Estimates, from a fitted model

# ML-estimated Debye temperature [K]
Lu0.98Y0.02Pd2Sn [No. 225]: 240
CaAu0.3Cu0.7As [P63/mmc]: 280
La2Ge3: 278
CaGd2Ni2Ge4: 295
Mg0.85Cd0.15: 329
CeCdSn: 217
GdGeIr [Pnma]: 277
BaSeMoSn: 200
Mo0.86Re0.14: 436
Co3Sb2 [R-3m]: 312
ZnTiNi2As2: 333
Al6Se5S [No. 12]: 283
ZrCo0.4Os1.6: 339
Rh1.08Ge0.8Si0.2: 337
SrMg0.72Ga0.28Ge [No. 187]: 300
Co2InTm2: 251